Estimates, from a fitted model

# ML-estimated bulk modulus [GPa]; ML-estimated thermal conductivity k [W/m·K]
Li9NdSb4 = 35.8, 1.98
Mo3Sn7 = 108, 4.66
Al2Si0.935O4.408F1.85H0.15 = 163, 9.3
F7FeMgTl2 = 52, 1.51
LaGa2Ru2 = 117, 14.0
AlC2Cr2Sm = 130, 7.0
Co2O = 163, 18.6
Ga3Pr = 69, 22.1